Task: estimate the ML-DFT-r2SCAN result for CoSi2MoN5 (P2/m).
Answer: predicted band gap 0.28 eV